Approximate values from a learned model for possibly hypothetical materials

non-crystalline Ge0.13Sb0.42Se0.45
functional: ML-DFT-r2SCAN
remark: a learned potential made the glass
static dielectric constant: 27

AlN2Rb3 in #72
functional: ML-r²SCAN+rVV10
CBM effective mass: 0.3 m₀

O4VY in #88, Cl-for-O substitution (Cl_O)
functional: ML-r²SCAN with HSE06 band edges
remark: further charges may be stable
(+/0) defect level above the top of the valence band: 2.8 eV

Cs3Ag2InF9 in P-3m1, (0001) surface
functional: ML-DFT-r2SCAN
work function φ: 4.9 eV

Ca9In2Ta in #123, neutral vacancy on the In sublattice (V_In), In-rich
functional: ML-DFT-r2SCAN
formation energy: 2.1 eV

InAl2TiO6 in R32
functional: ML-r²SCAN+U
formation energy from the elements: -2.9 eV/atom

a-Ni0.46Fe0.35P0.13C0.06
functional: ML-DFT-r2SCAN
remark: a learned potential made the glass; the modulus is about 15% above a fully relaxed glass's
Young modulus: 130 GPa

AgAlTe2 in Pm
functional: ML-r²SCAN+rVV10
CBM effective mass: 0.24 m₀

SrSmAl3O7 in Cmm2
functional: ML-DFT-r2SCAN
static εr: 10

amorphous SiO2/HfO2 with a mixed-oxide dipole layer (50% La, 50% Ti)
functional: ML-DFT-r2SCAN
remark: a learned potential made the glass; this method failed a lab check; the HfO2 is largely crystalline
change in threshold voltage: -0.35 V

BiPd8Rb4Sb7 in #12
functional: ML-r²SCAN+rVV10
estimated bandgap: 0.0 eV

interface of In0.125Ga0.875As0.8125P0.1875 with Ga0.375Al0.625As on a (001) GaAs substrate
functional: ML-HSE06 + SOC
remark: this method failed a lab check
conduction band lineup (second layer measured from the first layer): 0.3 eV